Compound, Symmetry, Case, Functional, Remark, Result
PdSn/GaN(10-10), -, -, ML-DFT-r2SCAN, -, specific interface energy γi 1.73 J/m^2
amorphous Si0.87Al0.13O1.66N0.18, -, -, ML-DFT-r2SCAN, a learned potential made the glass, per-atom formation energy -2.70 eV per atom
trigonal Mn2Ga6SnBi3Pd20(2-1-11) surface, "P31m, No. 157", -, ML-DFT-r2SCAN, -, DFT-r2SCAN adsorption energy of atomic oxygen 0.60 eV
a-SiO2/a-HfO2 (oxide layer: 75% Sc + 25% Y), -, -, ML-DFT-r2SCAN, a learned potential made the glass; this method failed a lab check; the HfO2 is largely crystalline, threshold voltage shift -0.188 V
Li(110) on HfSiO4(100) (zircon structure), -, -, ML-r2SCAN+rVV10 with HSE06 band edges, -, n-type Schottky barrier height 1.63 eV
orthorhombic NaTaNb12O33, "Amm2, No. 38", at T = 300 K, ML-DFT-r2SCAN, -, κ_lat without phonon-isotope scattering 3.5 W/mK
tetragonal AgPd6Sn, "P4/mmm, No. 123", -, ML-DFT-r2SCAN, -, B0 163 GPa
TlRh5S8, C2/m, -, ML-DFT-r2SCAN, -, predicted E_gap 0.57 eV
InxGa1−xP (x = 0.5)/AlAs1−xPx (x = 0.3125) heterostructure on GaAs(001), -, -, ML-HSE06 with spin–orbit coupling, this method failed a lab check, VBO (In0.5Ga0.5P − AlAs0.6875P0.3125) 0.19 eV
orthorhombic NbIrZn(010) surface, "Pnma, No. 62", -, ML-DFT-r2SCAN, -, r2SCAN Ead(OOH) 2.21 eV
orthorhombic ScGaO3, "Cmc2_1, No. 36", "neutral oxygen vacancy, in the oxygen-rich limit", ML-HSE06+D3, -, formation energy 4.57 eV
orthorhombic C3H9NO3Se, "P2_12_12_1, No. 19", -, ML-r2SCAN+rVV10, -, mh* 6.7 m₀
amorphous W70Fe24N6, -, -, ML-DFT-r2SCAN, a learned potential made the glass, volumetric mass density 16.21 g/cm³
Hf(0001)/phosphorene monolayer junction, -, -, ML-r2SCAN+rVV10, -, unrelaxed interfacial cleavage energy 5.05 J/m^2
triclinic Na3PdPb2Br5Cl7, "P1, No. 1", -, ML-DFT-r2SCAN, -, r2SCAN electronic dielectric constant 4.60
orthorhombic La2TiO5, "Cmc2_1, No. 36", -, ML-PBE0, without LO-TO splitting, maximum zone-center phonon frequency (no LO-TO splitting) 821 cm⁻¹